HfO₂ with a crystalline NbW metal gate | ML-r2SCAN meta-GGA (remark: a learned potential made the glass) | work per unit area to separate the interface without relaxation: 3.01 J/m^2